Estimates, from a fitted model

The ML-estimated highest Raman-active frequency of Ce7Cr11Br4 is roughly 247 cm⁻¹. The ML-estimated static dielectric constant ε_s of lithium indium diphosphate (LiInP2O7) [#14] is roughly 5.6. The ML-estimated fundamental gap of La1.82Ba0.18CuO4 is roughly 0.56 electronvolts. The ML-estimated lattice constant c of CrGeO6Pb (#149) is roughly 4.456 Å. The ML-estimated fundamental gap of CrC4N0.96Cl0.04O5 is roughly 3.5 electronvolts. The ML-estimated fundamental gap of P2S8ZnZr is roughly 1.9 electronvolts. The ML-estimated lattice constant of Fe4LuP2 (#136) is roughly 8.08 ångströms. The ML-estimated thermal conductivity of Ba2O4Os is roughly 9.7 W/(m K). The ML-estimated volume per atom of Bi4La is roughly 35 Å³. The ML-estimated volume per atom of HoOs2SiCo is roughly 15.4 Å³. The ML-estimated fundamental gap of TaCo2H6N5 is roughly 2.5 electronvolts. The ML-estimated volume per atom of AgNb3S8 is roughly 18.7 Å³. The ML-estimated Debye temperature of Ta2CoSe is roughly 275 K. The ML-estimated thermal conductivity of Al2GdP3 is roughly 3.47 W/(m K). The ML-estimated melting temperature of Br7H5K2 is roughly 490 K. The ML-estimated volume per atom of As4GeZn2 is roughly 22 Å³.